At the ML-r2SCAN level, tetragonal YSiIrSc₂ in I-4m2, no. 119 shows a plasma energy of 3.12 eV.

According to ML-r²SCAN+rVV10, trigonal Cd₂H₂Se in P-3m1, no. 164 has a formation enthalpy of -0.19 eV per atom.

At the ML-r2SCAN level, a dilute S solute in hexagonal hafnium metal (Hf) in P6₃/mmc, no. 194 shows a solution energy relative to the elemental solute of -0.46 eV.

At the ML-r2SCAN level, the (0001) surface of Ca6N2Te3 in R-3c (from the bulk band edges) shows a VBM depth below vacuum of 4.58 eV.

According to ML-r2SCAN, orthorhombic CuGa₅Mg₄La₂Ca₃ in Cmmm, no. 65 has a bulk modulus B0 of 47.4 GPa.

According to ML-r²SCAN with HSE06 band edges, P incorporated on the Se sublattice (P_Se) in cubic Rh₂ZnSe₄ in Fd-3m, no. 227 (at the chemical potential limit most favorable to the defect) (remark: further charges may be stable) has a defect formation energy E^f for a mid-gap Fermi level of 1.01 eV.

According to ML-r2SCAN, CaTa4C5 in R-3m has a bulk modulus B0 of 248 GPa.

At the ML-RPBE level, the (110) surface of tetragonal GaCd₂CuS₄ in I-42m, no. 121 shows a RPBE Ead(OH) of 0.82 eV.

At the ML-HSE06 level, amorphous Se₆₆Sb₁₈Si₁₆ (remark: a learned potential made the glass) shows an estimated Eg excluding tail states of 2.15 eV.

According to ML-r²SCAN+rVV10, a two-layer TiTaS₄ slab (remark: this method failed a lab check) has a work of adhesion of 0.339 J m-2.

At the ML model of the study of adsorption in HSE06 (starting from r²SCAN+rVV10's structures) level, the (103) surface of ScPd2Au in Pmmn shows a DFT-HSE06 adsorption energy of atomic oxygen of -0.42 eV.

According to ML-HSE06, K2LiAgSe2 in P-1 has an optical dielectric constant of 4.34.

At the ML-r²SCAN+U level, monoclinic Zn₈RbKSb₂Te₆O₃₂ in P2/m, no. 10 shows a formation enthalpy of -1.45 eV per atom.

According to an ML model of a dielectric-dependent hybrid + SOC, the junction between K₀.₅Na₀.₅Ta₀.₂₅Nb₀.₇₅O₃ and SrHf₀.₇₅Sn₀.₂₅O₃, strained to Ba₀.₅Sr₀.₅Zr₀.₂₅Ge₀.₇₅O₃ (001) (remark: this method failed a lab check) has a band offset VBM(first layer) − VBM(second layer) of 0.48 eV.

According to ML-r2SCAN, the (001) surface of tetragonal Au₄Ba₂K in I4/mmm, no. 139 has a surface energy of 0.24 J m-2.

At the ML-r2SCAN level, amorphous Co₄₅W₃₇C₁₈ (remark: a learned potential made the glass; the modulus is about 15% above a fully relaxed glass's) shows a modulus of elasticity in tension of 201 GPa.

According to ML-r2SCAN, rhombohedral AgCu₂₂B₇Sb₇O₂₃ in R3m, no. 160 has an electron effective mass m* of 1.18 m_e.

According to ML-r2SCAN, the (111) surface of cubic Mn₂WSc in Fm-3m, no. 225 has a WF of 3.19 eV.

According to ML-r²SCAN+rVV10, triclinic Y₂SrS₂O₂ in P1, no. 1 has a bulk modulus B0 of 83 GPa.

According to ML-r²SCAN with HSE06 band edges, a Nb₃Pb contact to GaAs(001) (remark: this method failed a lab check) has a ΦBn of 0.65 eV.

At the ML-r²SCAN+rVV10 level, Pbam Ca2SnO4(111) on I-42d CuInS2(101) (remark: this method failed a lab check) shows an interfacial work of separation of 1.08 J m-2.

According to ML-r²SCAN+rVV10, Pb(111)/Li₂O(111) (remark: this method failed a lab check) has an interfacial work of separation of 0.36 J m-2.

According to ML-r²SCAN+rVV10, monoclinic C₈H₄Cl₂S₈ in C2/m, no. 12 has a formation enthalpy of 0.10 eV per atom.

At the ML-HSE06 level, amorphous Se₅₁Ga₂₄Ge₂₀Te₅ (remark: a learned potential made the glass) shows an estimated Eg excluding tail states of 2.21 eV.

At the ML-r2SCAN level, monoclinic Zn₂Rb₂Li₄O₅ in C2/m, no. 12 shows a hole effective mass of 3.8 m_e.

According to ML-r2SCAN, tetragonal Au₂AgY₃ in P4/mmm, no. 123 has a formation enthalpy of -0.71 eV per atom.

According to ML-r²SCAN+U, orthorhombic Mo₃Ca₄O₁₀ in Immm, no. 71 has an estimated band gap of 0.39 eV.

At the ML-r²SCAN+rVV10 with HSE06 band edges level, Cmcm ZrSi(010) on P42/m La2Pd2O5(100) (remark: this method failed a lab check) shows a ΦBn of 0.73 eV.

According to ML-r2SCAN, amorphous As67Y33 oxynitride with 35% N (remark: a learned potential made the glass) has a ΔEf of -1.91 eV per atom.

According to ML-r2SCAN, triclinic La₂Sr₂₉O₃₂ in P1, no. 1 (evaluated at temperature T = 300 K) has a κ_lat without phonon-isotope scattering of 4.5 W/m·K.

According to ML-r2SCAN, the (001) surface of orthorhombic IrSc₃S in Cmcm, no. 63 has a surface energy of 1.15 J m-2.

According to ML-r2SCAN, the (10-1) surface of monoclinic SnIn₅Ag in C2/c, no. 15 has a nitrogen adsorption energy calculated with the r²SCAN functional of 1.02 eV.